Estimated by a model fitted to DFT

crystal  symmetry  case  functional  remark  result
α-alumina  R-3c  K atom occupying an Al lattice site adjacent to a Fe atom occupying an Al lattice site  ML-hybrid DFT (HSE06)  shallow levels aren't counted  (0/-) charge transition level above the VBM 1.66 eV
HfZrO4  Pc  Si on Hf's site next to Sr on Zr's site, an ordered alloy  ML-predicted hybrid DFT (HSE06)  -  complex binding energy for Fermi energy at the conduction band edge (isolated defects minus complex) -0.44 eV